Estimated by a model fitted to DFT

compound  symmetry  system  functional  result
hexagonal La2O3  -  vacancy-mediated P_La (V_La partner) in the -1 charge state  surrogate HSE06  migration enthalpy 2.46 eV
Ge-I  -  Te_Ge-Li_i pair  ML-predicted HSE06  binding energy, neutral complex from neutral partners 0.06 eV
bulk 2H-MoS2  -  complex of the Cl-on-S substitution and Ga on the Mo sublattice at nearest-neighbour separation  estimated HSE06  binding energy, neutral complex from neutral partners 1.77 eV
WSe2  P63/mmc  interstitial Ti atoms in the +1 charge state, bulk 2H  ML-estimated r2SCAN  migration barrier 1.47 eV